These calculated values have been blurred a little, so none is exact

formula & symmetry & system & method & remark & result \\
\hline
diamond cubic Si & - & complex of the Mn interstitial and one B atom in place of a host Si atom at nearest-neighbour separation & approximate HSE06 & - & binding energy with the Fermi level at the valence band's top 1.15 eV \\
bulk hexagonal BN & - & C substituting for N next to a H_i interstitial & approximate HSE06 & - & binding energy (positive if they attract) (C_N(-1) + H_i(+1) → C_N–H_i(0)) 2.59 eV \\
4H-SiC & No. 186 & vacant silicon site adjacent to substitutional vanadium on the silicon site & approximate DFT-HSE06 & vanadium_Si–v_Si can rearrange into a lower defect & (2-/3-) thermodynamic transition level below the conduction band edge 1.06 eV \\
Hf0.5Zr0.5O2 in hafnia's polar orthorhombic form, with Hf and Zr in alternate (001) planes & - & vacancy on the O sublattice paired with Y on the Hf sublattice at nearest-neighbour distance & approximate HSE06 & - & transition level above valence band (+1/0) 3.95 eV \\
α-quartz SiO2 & - & nearest-neighbor pair of an O atom at an interstitial site and As on the Si site & approximate HSE06 & the host may rearrange around As_Si–O_i(-3); As_Si–O_i(-3) may not be converged & location of ε(-1/-3) above the valence band edge 6.93 eV \\
LiTaO3 & R3c & Cu on interstitial sites in the +2 charge state, rhombohedral, unpaired electrons: 1 & approximate r2SCAN & - & long-range migration barrier (within the (0 0 1) plane) 0.96 eV \\
α-Al2O3 & R-3c & N_O substitution beside a Hf_Al substitution & approximate HSE06 & - & transition level for -1/-2 relative to the VBM 8.18 eV \\
TiN & Fm-3m & Pd_Ti–V_Ti pair, rock-salt & approximate r2SCAN & - & migration barrier (in all three dimensions) 3.32 eV \\
polar orthorhombic HfO2 & - & F_O-O_i complex & approximate HSE06 & the host may rearrange around F_O–O_i(0) & binding energy, neutral complex from neutral partners 3.65 eV \\
Si2N2O & Cmc21 & single Al atom replacing Si and the V_O defect side by side & approximate HSE06 & - & energy lowering upon pairing, Al_Si(-1) + v_O(+2) → Al_Si–v_O(+1) 2.22 eV \\
β-Ga2O3 & - & Cl on O's site next to N on O's site & approximate HSE06 & - & (+1/0) level measured from the valence band maximum 1.93 eV \\
wurtzite GaN & - & In on Ga's site next to Sn on Ga's site & approximate HSE06 & - & stabilization energy of the pair in In_Ga(0) + Sn_Ga(+1) → In_Ga–Sn_Ga(+1) 0.37 eV \\
zinc-blende CdTe & - & interstitial vanadium diffusion, doubly positive, unpaired electrons: 3 & approximate r2SCAN & The search reached its limit of time before it had tried every likely hop, so a lower path is likelier than usual; By the program's test, r2SCAN's top is a crossing of two electronic states, and not a smooth saddle & migration barrier in all three dimensions 1.22 eV \\
bixbyite Y2O3 & - & Zr_Y substitution beside a Ca_Y substitution & approximate HSE06 & - & thermodynamic charge transition level (0/-1) from the valence band 5.45 eV \\
diamond-cubic Ge & Fd-3m & complex of a Ga atom occupying a Ge site and an extra, interstitial F atom & approximate HSE06 & - & reaction energy gain for Ga_Ge(-1) + F_i(+1) → Ga_Ge–F_i(0) 0.88 eV \\
quartz-type GeO2 & - & N_O-P_Ge complex & approximate HSE06 & - & stabilization energy of the pair in N_O(+1) + P_Ge(+1) → N_O–P_Ge(+2) -0.99 eV \\
hexagonal La2O3 & - & Al_La-Ge_La complex & approximate HSE06 & - & neutral binding energy 0.04 eV \\
wurtzite AlN & - & Si_Al-V_N pair & approximate HSE06 & - & CBM-referenced depth of ε(0/-1) 0.56 eV \\
Sc2O3 & - & Ni in interstitial configuration, q = +2, bixbyite, unpaired electrons: 2 & approximate r2SCAN & - & activation energy for migration (in all three dimensions) 1.88 eV \\
monoclinic ZrO2 & - & F interstitial beside a N_O substitution & approximate HSE06 & N_O–F_i can rearrange into a lower defect; F_i can rearrange into a lower defect & binding energy at E_F = the conduction band's bottom -0.16 eV \\
MgO & Fm-3m & N-on-O substitution immediately neighbouring the V_O defect & approximate HSE06 & - & E(+1/0) − E_VBM 3.36 eV \\
InGaZnO4 & - & Be atom at an interstitial site in the +2 charge state, ordered crystalline & approximate HSE06 & - & migration barrier (along [0 1 0]) 1.51 eV \\
tetragonal SrTiO3 & - & O vacancy paired with interstitial H & approximate HSE06 & sensitive to the host's soft mode; the perfect host can distort, which the reference lacks; the atom fills the vacancy & E(+3/+1) − E_VBM 2.57 eV \\
ZnO & P63mc & migration of interstitial fluorine, wurtzite, charge -1 & approximate r2SCAN & - & diffusion barrier (within the (0 0 1) plane) 0.77 eV \\
Mo & Im-3m & migration of interstitial He, bcc & approximate r2SCAN & - & migration enthalpy (in all three dimensions) 0.34 eV \\
Ta (tantalum) & Im-3m & vacancy-mediated vanadium diffusion on the Ta sublattice, bcc & approximate DFT (r2SCAN) & - & Em (3D) 0.78 eV \\
diamond & - & N on the C site beside Ge in place of one C atom & approximate HSE06 & - & binding energy (positive if they attract) (Ge_C(0) + N_C(0) → Ge_C–N_C(0)) 1.19 eV \\
rutile SnO2 & - & V_Sn vacancy beside Sb on the Sn site & approximate HSE06 & Sb_Sn–v_Sn can rearrange into a lower defect & transition level above valence band (-2/-3) 2.07 eV \\
rhombohedral perovskite LaAlO3 & - & complex of the Ca_La substitutional defect and substitutional N on the O site at nearest-neighbour separation & approximate HSE06 & Ca_La–N_O(+6) may not be converged & binding energy when E_F lies at the valence band's top 2.25 eV \\
zinc-blende InP & - & substitutional Se on the P sublattice beside Se in place of one P atom & approximate HSE06 & - & complex binding energy for total charge +2 -0.86 eV \\